Machine-learning estimates, not calculations

3C-SiC (F-43m), Al on Si's site next to Ge on Si's site by estimated HSE06 (remark: shallow levels aren't counted) -> acceptor level (0/-) above E_v 0.26 eV
ferroelectric orthorhombic hafnium oxide, Cu–Mg complex (Cu_i–Mg_Hf) by surrogate HSE06 (remark: shallow levels aren't counted) -> donor level (+/0) above E_v 1.06 eV
β-Si3N4 (P63/m), Al on Si's site next to Zr on Si's site by ML-estimated HSE06 (remark: shallow levels aren't counted) -> acceptor level (0/-) above E_v 0.69 eV
monoclinic HZO (Pc, monoclinic), Ti–Cu complex (Ti_Hf–Cu_Zr), compositionally ordered alloy by ML-HSE06 (remark: shallow levels aren't counted) -> triple acceptor level (2-/3-) above E_v 3.04 eV